Approximate values from a learned model for materials that may not exist (not simulated directly)

formula, space group, functional, result
ZrHfSeS₅, Pm, ML-HSE06, high-frequency dielectric constant 6.87
Ca₉Sr₃Se₁₀S₂, I4/mcm, ML-HSE06, high-frequency dielectric constant 4.88
SnGe2Si, I-42d, ML-HSE06, high-frequency dielectric constant 15.1
CuCoGaS3, Cm, ML-HSE06, high-frequency dielectric constant 7.17
AgAuO₂H₂, Pnnm, ML-r2SCAN, r2SCAN electronic dielectric constant 5.68
gadolinium titanium niobium oxide (GdTiNbO₆), P2₁/c, ML-r2SCAN, high-frequency dielectric constant 5.03
Y₂Ca₄Ba₃S₅O₅, Cmmm, ML-HSE06, high-frequency dielectric constant 4.26
Al₂PbGe₂O₈, P3̄, ML-r2SCAN, high-frequency dielectric constant 3.03
sodium tin oxide (Na₂SnO₃), Cmcm, ML-r2SCANh, high-frequency dielectric constant 2.85
RbLuS2, P63/mmc, ML-r2SCAN and r2SCAN+rVV10, high-frequency dielectric constant 4.54
InBi₂Se₄Cl, C2/m, ML-HSE06, high-frequency dielectric constant 10.1
Y₂GePtO₈, C2, ML-r2SCAN and HSE06, high-frequency dielectric constant 5.87
BaNi2F6, P-31m, ML-HSE06, high-frequency dielectric constant 2.19
La3FeGaS7, P63, ML-HSE06, high-frequency dielectric constant 6.15
BeSnHgSe4, C2/m, ML-r2SCAN, r2SCAN electronic dielectric constant 8.5
CdSrFr₂At₆, P3̄m1, ML-r2SCAN, high-frequency dielectric constant 4.04